Estimates for ideal, clean interfaces

We ran ML-estimated r2SCAN+rVV10 on Rh(001) on SiC(11−20) (4H structure) (remark: this method failed its lab check) and found that its work of separation is 4.3 J/m².
When a Zr₂Ni(101) (I4/mcm)/ZrN(100) (Fm3̄m) junction is calculated with ML-estimated r2SCAN+rVV10, the work of separation is 2.87 J/m².
We ran ML-estimated r2SCAN+rVV10 on I4/mmm Ba2ZrO4(001) on R-3m KNdS2(0001) and found that its work of separation is 0.32 J/m².
When a Pd₃Sn(111) (Pm3̄m)/ScAlO₃(110) (Pnma) junction is calculated with ML-estimated r2SCAN+rVV10 (remark: this method failed a lab check: work of separation), the work of separation is 0.99 J/m².
We ran ML-estimated r2SCAN+rVV10 on I-4 InPS4(100) on Pnma GdGaO3(110) and found that its work of separation is 0.62 J/m².
When an Ag(110) (Fm3̄m)/Co₂MnSn(110) (Fm3̄m) junction is calculated with ML-estimated r2SCAN+rVV10, the work of separation is 2.4 J/m².
When P63/mmc NiSb(0001) on Pnma HfSi(001) is calculated with ML-estimated r2SCAN+rVV10, the work of separation is 4.17 J/m².
We ran ML-estimated r2SCAN+rVV10 on the CrB-type YSi(010)–Ni(111) interface (remark: this method has passed no lab check, and failed one on pairs that react) and found that its work of separation is 3.06 J/m².
When a Fe₃Al(110) (Fm3̄m)/Bi₂O₂Se(103) (I4/mmm) junction is calculated with ML-estimated r2SCAN+rVV10 (remark: this method failed a lab check: work of separation), the work of separation is 2.03 J/m².
We ran ML-estimated r2SCAN+rVV10 on a HoTe(100) (Fm3̄m)/ZrIr₃(110) (Pm3̄m) junction and found that its work of separation is 2.91 J/m².
When a CuSe₂(101) (Pnnm)/ZrTe₃(001) (P2₁/m) junction is calculated with ML-estimated r2SCAN+rVV10, the work of separation is 0.3 J/m².
When a Gd₂BiO₂(001) (I4/mmm)/KI(110) (Fm3̄m) junction is calculated with ML-estimated r2SCAN+rVV10 (remark: this method failed a lab check: work of separation), the work of separation is 0.78 J/m².
When P63/mmc ZrNi3(0001) on Fm-3m PbTe(111) is calculated with ML-estimated r2SCAN+rVV10 (remark: this method failed a lab check: work of separation), the work of separation is 1.9 J/m².
We ran ML-estimated r2SCAN+rVV10 on a TiO(001) (C2/m)/Zr₅Te₄(110) (I4/m) junction and found that its work of separation is 1.5 J/m².
We ran ML-estimated r2SCAN+rVV10 on an YPd₃(100) (Pm3̄m)/BP(100) (F4̄3m) junction (remark: this method failed a lab check: work of separation) and found that its work of separation is 3.49 J/m².
When Pnma YScO3(110) on P-3m1 Tm2O2S(0001) is calculated with ML-estimated r2SCAN+rVV10, the work of separation is 1.59 J/m².